Rough figures, taken from calculations and perturbed at random

approximate r²SCAN predicts that diffusion of interstitial tungsten in tetragonal tin monoxide (q=+3, unpaired electrons: 1) (remark: r2SCAN's barrier changed by +0.41 eV from the smaller supercell to the larger, so it may not be converged in the cell's size) has a migration barrier in the (0 0 1) plane of 2.13 eV. approximate r²SCAN predicts that Hf migration by the interstitial mechanism in ZnSe (F-43m) (zinc-blende, charge +2) has a migration barrier in all three dimensions of 0.46 eV. approximate r²SCAN predicts that zirconium-vacancy-assisted migration of zirconium-site tantalum in rock-salt zirconium nitride has a migration barrier in all three dimensions of 3.8 eV. approximate HSE06 gives aluminum-vacancy-assisted migration of aluminum-site scandium in corundum alumina (q=-3) a migration barrier in all three dimensions of 2.16 eV. approximate HSE06 gives diffusion of interstitial indium in bixbyite scandium oxide (q=+3) a migration barrier in all three dimensions of 1.18 eV. approximate r²SCAN predicts that diffusion of interstitial chromium in β-gallium oxide (q=+3, unpaired electrons: 3) (remark: In r2SCAN a form with the displaced host atom further from the guest, or the host further rearranged, lies up to 0.3 eV below the lowest compact form; By the program's test, r2SCAN's top is a crossing of two electronic states, and not a smooth saddle) has a migration energy barrier along the [0 0 1] direction of 1.49 eV. approximate r²SCAN gives diffusion of interstitial gold in orthorhombic yttrium fluoride (q=+3) a migration barrier in all three dimensions of 1.96 eV. approximate HSE06 predicts that germanium-vacancy-assisted migration of germanium-site yttrium in rutile germanium dioxide (q=-5) (remark: The guest and the vacancy have formal charges of one sign, so they may repel, and be kept together only by the definition) has a migration barrier in the (1 1 0) plane of 2.77 eV.